Surrogate-model predictions

ML-predicted r2SCAN+rVV10 predicts that CuBSe2(101) with a LuRh2(110) overlayer (remark: this method failed a lab check: work of separation) has a work of separation (WoS) of 2.37 J/m^2.

ML-predicted r2SCAN+rVV10 predicts that SrCN2(01-12) with a SrZnO2(100) overlayer has a work of separation (WoS) of 0.49 J/m^2.

ML-predicted r2SCAN+rVV10 gives Pm-3m NbO(100) on Fm-3m LiI(100) (remark: this method failed a lab check: work of separation) a work of separation (WoS) of 0.78 J/m^2.

ML-predicted r2SCAN+rVV10 predicts that Pd7Se4(100) with a Ru5Si3(010) overlayer has a work of separation (WoS) of 2.9 J/m^2.

ML-predicted r2SCAN+rVV10 predicts that NiSi2(111) with a V3Ge(110) overlayer has a work of separation (WoS) of 4.48 J/m^2.

ML-predicted r2SCAN+rVV10 predicts that Co2AlSi2(0001) with a Lu(0001) overlayer has a work of separation (WoS) of 3.73 J/m^2.

ML-predicted r2SCAN+rVV10 gives CuAu(101) on Ga-ended Ti2GaC(0001) (211 MAX structure) (remark: this method has passed no lab check, and failed one on pairs that react) an interfacial cleavage energy of 2.65 J/m^2.

ML-predicted r2SCAN+rVV10 gives NaI(100) with a Ti3InN(100) overlayer (remark: this method failed a lab check: work of separation) a work of separation (WoS) of 0.37 J/m^2.

ML-predicted r2SCAN+rVV10 gives Sr3Sn2O7(100) with a ZrS(001) overlayer (remark: this method failed a lab check: work of separation) a work of separation (WoS) of 0.63 J/m^2.

ML-predicted r2SCAN+rVV10 predicts that PbS(100) with a RuTe2(100) overlayer has a work of separation (WoS) of 0.48 J/m^2.

ML-predicted r2SCAN+rVV10 gives GaSb(111)A with a NdZn(111) overlayer (remark: this method failed a lab check: work of separation) a work of separation (WoS) of 2.14 J/m^2.

ML-predicted r2SCAN+rVV10 predicts that Sb(0001) on TiB(101) (FeB structure) (remark: this method has passed no lab check, and failed one on pairs that react) has an interfacial cleavage energy of 1.46 J/m^2.

ML-predicted r2SCAN+rVV10 gives PdGe(111) with a Ti9Se2(010) overlayer a work of separation (WoS) of 2.34 J/m^2.

ML-predicted r2SCAN+rVV10 gives Cd(0001) bonded to BeAl2O4(100) (remark: this method failed a lab check: a work of adhesion's change between two substrates) an interfacial cleavage energy of 1.07 J/m^2.

ML-predicted r2SCAN+rVV10 gives Mg3P2O8(011) with a NiAs(10-10) overlayer (remark: this method failed a lab check: work of separation) a work of separation (WoS) of 0.35 J/m^2.

ML-predicted r2SCAN+rVV10 gives WTe2(001) with a LiTl(110) overlayer a work of separation (WoS) of 0.62 J/m^2.